Machine-learning estimates, not calculations

With surrogate HSE06, we obtain for Sr at a site normally held by Hf adjacent to Li substituting for Hf in monoclinic HfO2 (remark: shallow levels aren't counted) a E_C − ε(-3/-5) of 3.03 eV.
Calculations on the Mn_Al-Mn_Al complex in wurtzite AlN with ML-HSE06 yield a fixed-charge binding energy (q = -2) of -0.32 eV.
With estimated HSE06, we obtain for a complex of N in place of one O atom and an Y atom occupying a La site in rhombohedral LaAlO3 a fixed-charge binding energy for N_O(+3) + Y_La(0) → N_O–Y_La(+3) of 0.26 eV.
Calculations on an extra N atom between lattice sites adjacent to one Co atom in an interstitial position in silicon with ML-HSE06 yield a binding energy (attraction positive) for Co_i(+1) + N_i(-1) → Co_i–N_i(0) of 1.56 eV.
Calculations on In on the Ge site next to a Cr interstitial in germanium with ML-estimated HSE06 yield a neutral-state association energy of 1.24 eV.
With ML-r2SCAN, we obtain for the 0 state of Si_i in SrTiO3 [I4/mcm] (tetragonal) an energy barrier for diffusion (excluding formation) of 1.35 eV.
With ML-predicted HSE06, we obtain for the F_O-Ge_Hf complex in Hf0.5Zr0.5O2 in hafnia's polar orthorhombic form, with Hf and Zr in alternate (001) planes a binding energy associated with F_O(+1) + Ge_Hf(-2) → F_O–Ge_Hf(-1) of 0.73 eV.
Calculations on a complex of tellurium replacing a carbon atom and a H_i interstitial in diamond with ML-predicted HSE06 yield a binding energy (positive if they attract) (Fermi level at the valence band's top) of -1.48 eV.
With estimated HSE06 hybrid DFT, we obtain for vanadium substituting for silicon paired with the cobalt interstitial in 4H-SiC a pair binding energy for (vanadium_Si–Co_i)′ formed from vanadium_Si′ + Co_i^× (positive if bound) of 0.97 eV.
Calculations on the Cu_In-Li_i complex in bixbyite In2O3 [Ia-3] with ML-predicted HSE06 (remark: shallow levels aren't counted) yield a transition level above valence band (0/-1) of 1.27 eV.
Calculations on diffusing Cu interstitials [+2] in CdTe (zinc-blende) with ML-HSE06 yield an activation energy for migration of 0.52 eV.
Calculations on the 1NN complex of Fe occupying one Ga site with the Mg_Ga substitutional defect in zinc-blende GaSb with surrogate HSE06 yield a binding energy (positive if they attract) (Fermi level at the valence band's top) of 0.03 eV.